Learned estimates of DFT results

Calculations on Sn₂ZnMgAs₂P₂ (C2) with ML-r2SCAN yield an estimated E_gap of 1.00 eV.

Calculations on the N-terminated TaN(112̄1) (ε-TaN structure)–Rh(111) interface with ML-r²SCAN+rVV10 (remark: this method failed a lab check) yield a W_sep of 3.50 J/m².

With ML-HSE06, we obtain for CdNd₂Te₄(311) surface (Fd3̄m) (from the bulk band edges) (remark: 4f levels left out) an E_vac − E_VBM of 5.31 eV.

Calculations on CoSc₂Ge₂ (C2/m) with ML-r2SCAN yield an elastic shear modulus of 70 GPa.

With ML-r2SCAN, we obtain for MgRa₄BaGe₂O₉(112̄0) surface (P3m1) a γ_surf of 0.61 J/m².

With ML-r²SCAN+rVV10, we obtain for Zr2TiH6Se3S6 (I222) an effective hole mass of 1.18 m0.

With ML-r²SCAN with HSE06's shift, we obtain for amorphous P95Zr5 oxynitride with 41% N (remark: a learned potential made the glass; this method failed a lab check) an estimated Tauc gap of 4.51 eV.

With ML-r2SCAN, we obtain for Al₂Ca₅P₆ (Pbam) an estimated E_gap of 0.73 eV.

Calculations on Nd₃Si₂Se₈Br (C2/c) with ML-r2SCAN (remark: 4f levels left out) yield an estimated E_gap of 2.48 eV.

Calculations on Cd solute in Al at 400 K with ML-r2SCAN yield a free energy change per solute atom on segregation from the bulk to grain boundaries of -0.40 eV.

With ML-r²SCAN+rVV10, we obtain for Mg₂La₂BrCl₉ (P6₃/m) a formation energy of -2.49 eV per atom.

Calculations on AlTa₄Si₄(010) surface (C2/m) with ML-r2SCAN yield a workfunction of 4.43 eV.

With ML-r²SCAN+rVV10, we obtain for P42/mnm GeO2(100) on I4/mmm Ca4Sb2O(001) (remark: this method failed a lab check) a W_sep of 0.86 J/m².

With ML-r²SCAN+rVV10, we obtain for melt-quenched amorphous Mg₀.₅₁Si₀.₄₉O₁.₄₉ (remark: a learned potential made the glass) a mass per unit volume of 2.76 g/cm3.

With ML-r²SCAN with HSE06's shift, we obtain for amorphous La62B33Si5 oxide (remark: a learned potential made the glass; this method failed a lab check) an estimated Tauc gap of 5.71 eV.

Calculations on Hf on Ta's site in Ta2O5 (Cm) with ML-HSE06 (remark: further charges may be stable) yield a (0/+) CTL above the VBM of 0.33 eV.